Neural-network predictions for known or invented materials

When Cs7CuSi9Ge12Pb11 (P1) is calculated with ML-HSE06, the electronic permittivity is 12.

When monoclinic Ca₂HgO₂I₂ (C2/m) is calculated with ML-HSEsol, the electronic permittivity is 4.1.

When monoclinic BaTe₄O₁₃ (C2/c) is calculated with ML-HSE06, the electronic permittivity is 3.5.

We ran ML-HSE06 on monoclinic RbMgScSe₃ (P2₁/m) and found that its electronic permittivity is 4.8.

When rhombohedral Fe₃TeO₆ (R3̄) is calculated with ML-r²SCAN, the electronic permittivity is 5.7.

When rhombohedral Fe₂GaCrO₆ (R3) is calculated with ML-r²SCAN+U and HSE06, the electronic permittivity is 5.3.

When tetragonal SrTe₃O₈ (P4₂/m) is calculated with ML-r²SCAN, the electronic permittivity by r2SCAN is 4.6.

When rhombohedral KSbTe₂ (R3̄m) is calculated with ML-HSE06, the electronic permittivity is 12.

We ran ML-HSE06 on triclinic SbAs₃S₆ (P1̄) and found that its electronic permittivity is 6.8.

When CaSnSb2 (I-42d) is calculated with ML-r²SCAN and r²SCAN+rVV10, the electronic permittivity is 11.

We ran ML-r²SCAN+U on Ba8Sr2Mg2Ga2TcTa2W3O30 (Immm) and found that its electronic permittivity is 5.1.

We ran ML-r²SCAN+U and HSE06 on monoclinic Mg₂Zn₃In₄Ga₆O₂₀ (Cc) and found that its electronic permittivity is 3.6.

We ran ML-HSE06 on NaLa(SO4)2 (P-1) and found that its electronic permittivity is 2.7.

When triclinic BiBBr₃N₂ (P1̄) is calculated with ML-r²SCAN, the electronic permittivity by r2SCAN is 4.2.

When Li7O3F (P-3m1) is calculated with ML-HSE06, the electronic permittivity is 2.5.

We ran ML-r²SCAN on K5Li3Sn2Bi2Mo3O20 (P-1) and found that its electronic permittivity by r2SCAN is 3.4.